Surrogate-model predictions

We ran ML-predicted r2SCAN+rVV10 on PbSe(110) on top of Mg2Si(110) and found that its work of separation W_sep is 1.21 J m-2.